Estimates for ideal, clean interfaces

- LaMg(110)/CaGeN<sub>2</sub>(001): ML-predicted r2SCAN+rVV10 (remark: this method failed a lab check: work of separation) work of separation 2.63 J/m²
- Al(110)/YZn(110): ML-predicted r2SCAN+rVV10 work of separation 2.3 J/m²
- LaRh<sub>2</sub>(100)/ScSe(100): ML-predicted r2SCAN+rVV10 work of separation 2.1 J/m²
- P63/mmc Ho(0001) on Fm-3m BaF2(111): ML-predicted r2SCAN+rVV10 (remark: this method failed a lab check: work of separation) work of separation 0.76 J/m²
- Pnma Nb2C(100) on Pm-3n Cr3Si(100): ML-predicted r2SCAN+rVV10 work of separation 4.9 J/m²
- BaMg<sub>2</sub>Bi<sub>2</sub>(0001)/CaMg<sub>2</sub>Sb<sub>2</sub>(0001): ML-predicted r2SCAN+rVV10 work of separation 1.35 J/m²
- NdCd(110)/Si<sub>3</sub>Ge(110) [diamond structure (100)]: ML-predicted r2SCAN+rVV10 (remark: this method failed a lab check: work of separation) work of separation 2.26 J/m²
- BiFeO<sub>3</sub>(11-20)/WSe<sub>2</sub>(0001): ML-predicted r2SCAN+rVV10 work of separation 0.4 J/m²
- LiCl(100)/Y<sub>3</sub>TaO<sub>7</sub>(010): ML-predicted r2SCAN+rVV10 work of separation 0.7 J/m²
- GaSe(0001) (P6<sub>3</sub>/mmc)/ZrMo<sub>2</sub>O<sub>8</sub>(20-1): ML-predicted r2SCAN+rVV10 work of separation 0.24 J/m²
- R-3m RbPrSe2(0001) on I4/mmm Dy2O2Te(101): ML-predicted r2SCAN+rVV10 work of separation 0.4 J/m²
- NaCl(110)/PrScO<sub>3</sub>(100): ML-predicted r2SCAN+rVV10 work of separation 0.92 J/m²
- Ru(10-10)/Ti<sub>2</sub>GaN(10-10): ML-predicted r2SCAN+rVV10 work of separation 3.05 J/m²
- ZnAl<sub>2</sub>Te<sub>4</sub>(100)/Nb<sub>2</sub>Se<sub>9</sub>(001): ML-predicted r2SCAN+rVV10 work of separation 0.3 J/m²
- cubic TaN(100)/TaSe<sub>3</sub>(001): ML-predicted r2SCAN+rVV10 work of separation 1.47 J/m²
- PdCoO<sub>2</sub>(0001)/Si<sub>2</sub>CN<sub>4</sub>(100): ML-predicted r2SCAN+rVV10 (remark: this method failed a lab check: work of separation) work of separation 2.65 J/m²
- Pm-3n Nb3Sn(110) on Fm-3m Ca(110): ML-predicted r2SCAN+rVV10 work of separation 2.27 J/m²
- LaSF(001)/Bi<sub>2</sub>TeO<sub>5</sub>(100): ML-predicted r2SCAN+rVV10 work of separation 0.49 J/m²
- Ir(100)/Cu<sub>2</sub>O(110): ML-predicted r2SCAN+rVV10 (remark: this method failed a lab check: work of separation) work of separation 2.8 J/m²
- Hf<sub>2</sub>Si(001)/SnO<sub>2</sub>(110): ML-predicted r2SCAN+rVV10 (remark: this method failed a lab check: work of separation) work of separation 3.56 J/m²
- BaZnOS(010)/rhombohedral CuAlO<sub>2</sub>(01-12): ML-predicted r2SCAN+rVV10 work of separation 0.98 J/m²
- W<sub>2</sub>C(010)/Ag<sub>2</sub>GeO<sub>3</sub>(001): ML-predicted r2SCAN+rVV10 (remark: this method failed a lab check: work of separation) work of separation 3.19 J/m²
- Cu<sub>3</sub>Au(110)/SiO<sub>2</sub>(110) (I-42d): ML-predicted r2SCAN+rVV10 (remark: this method failed a lab check: work of separation) work of separation 1.46 J/m²
- V<sub>3</sub>S(100)/ErAs(100): ML-predicted r2SCAN+rVV10 work of separation 2.28 J/m²